Estimates for ideal, clean interfaces

Formula & Theory & Remark & Result \\
\hline
Pnma Co2Si(100) on P4132 Ta3Al2C(100) & ML-estimated r2SCAN+rVV10 & - & work of interfacial separation 5.91 J m⁻² \\
LaPb3(100) on top of ZrC(100) & ML-estimated r2SCAN+rVV10 & - & work of interfacial separation 2.14 J m⁻² \\
Tl(0001) on a MgWO4(−111) substrate & ML-estimated r2SCAN+rVV10 & this method failed a lab check: a work of adhesion's change between two substrates & work of separation (WoS) 0.4 J m⁻² \\
AgMg(110) on a ZrSi(210) substrate & ML-estimated r2SCAN+rVV10 & this method has passed no lab check, and failed one on pairs that react & work of separation (WoS) 2.13 J m⁻² \\
Pnma PdSi(111) on Fm-3m CaF2(111) & ML-estimated r2SCAN+rVV10 & this method failed a lab check: work of separation & work of interfacial separation 0.4 J m⁻² \\
Bi4Si3O12(110) on top of IrF3(10-14) & ML-estimated r2SCAN+rVV10 & - & work of interfacial separation 2.14 J m⁻² \\
P-3m1 MgAl2C2(0001) on I41/amd CaCrO4(101) & ML-estimated r2SCAN+rVV10 & - & work of interfacial separation 1.2 J m⁻² \\
MnPt(001) on top of Ru5Si3(010) & ML-estimated r2SCAN+rVV10 & - & work of interfacial separation 4.08 J m⁻² \\
Im-3m Mo(110) on P63/mmc BaNiO3(10-10) & ML-estimated r2SCAN+rVV10 & this method failed a lab check: work of separation & work of interfacial separation 2.15 J m⁻² \\
I41/amd Sn(100) on P6/mmm TiB2(10-12) & ML-estimated r2SCAN+rVV10 & - & work of interfacial separation 2.55 J m⁻² \\
I4/mcm Hf2Si(101) on I4/mcm Fe2B(001) & ML-estimated r2SCAN+rVV10 & - & work of interfacial separation 4.03 J m⁻² \\
Cmcm TaB(111) on P21/m Ir4Si5(001) & ML-estimated r2SCAN+rVV10 & - & work of interfacial separation 3.91 J m⁻² \\
Lu(10-11) on top of DyCl3(001) & ML-estimated r2SCAN+rVV10 & this method failed a lab check: work of separation & work of interfacial separation 1.8 J m⁻² \\
V2C(010) on top of CaF2(111) & ML-estimated r2SCAN+rVV10 & this method failed a lab check: work of separation & work of interfacial separation 1.27 J m⁻² \\
Mo(110) on top of Cu(111) & ML-estimated r2SCAN+rVV10 & - & work of interfacial separation 4.15 J m⁻² \\
I41/a HfGeO4(001) on Fd-3m C(111) & ML-estimated r2SCAN+rVV10 & - & work of interfacial separation 3.13 J m⁻² \\
Ti(10-10) on top of Cu3Al(100) & ML-estimated r2SCAN+rVV10 & - & work of interfacial separation 3.65 J m⁻² \\
orthorhombic CsPbBr3(010) on top of PbClF(001) & ML-estimated r2SCAN+rVV10 & - & work of interfacial separation 0.32 J m⁻² \\
Y3Ge5(011) on top of CeO2(110) & ML-estimated r2SCAN+rVV10 & this method failed a lab check: work of separation & work of interfacial separation 1.9 J m⁻² \\
P21/m ZrS3(001) on P42/mnm MgF2(110) & ML-estimated r2SCAN+rVV10 & - & work of interfacial separation 0.19 J m⁻² \\
LiO(0001) on top of B6As(01-12) & ML-estimated r2SCAN+rVV10 & - & work of interfacial separation 1.25 J m⁻² \\
Co2Si(101) on top of LaGa2(0001) & ML-estimated r2SCAN+rVV10 & - & work of interfacial separation 3.22 J m⁻² \\
Pbcn W2C(010) on P6/mmm NbB2(0001) & ML-estimated r2SCAN+rVV10 & - & work of interfacial separation 5.55 J m⁻² \\
Fm-3m HfN(100) on R-3m Ti5Al2C3(0001) & ML-estimated r2SCAN+rVV10 & - & work of interfacial separation 2.61 J m⁻² \\
Fddd TiGe2(010) on R-3 ZnPdF6(0001) & ML-estimated r2SCAN+rVV10 & this method failed a lab check: work of separation & work of interfacial separation 3.49 J m⁻² \\
PdCoO2(0001) on top of Ti3InN(100) & ML-estimated r2SCAN+rVV10 & - & work of interfacial separation 5.23 J m⁻² \\
NbP(001) on top of YMg(100) & ML-estimated r2SCAN+rVV10 & - & work of interfacial separation 3.07 J m⁻² \\
K2SiF6(111) on top of Li3Sb(111) & ML-estimated r2SCAN+rVV10 & - & work of interfacial separation 0.38 J m⁻² \\
P6/mmm CoSn(0001) on P6/mmm LaZn5(11-21) & ML-estimated r2SCAN+rVV10 & - & work of interfacial separation 3.06 J m⁻² \\
KCl(110) on top of RbSmO2(0001) & ML-estimated r2SCAN+rVV10 & - & work of interfacial separation 0.17 J m⁻² \\
Fm-3m ThN(100) on Fddd TiSi2(111) & ML-estimated r2SCAN+rVV10 & - & work of interfacial separation 2.08 J m⁻² \\
Cu(110) on top of Nb3Si2(100) & ML-estimated r2SCAN+rVV10 & - & work of interfacial separation 3.75 J m⁻² \\